the RhO2/diamond(001) contact was studied in ML-r2SCAN with HSE06 band edges (remark: this method failed a lab check), where its barrier height Φ_Bn equals 3.79 eV.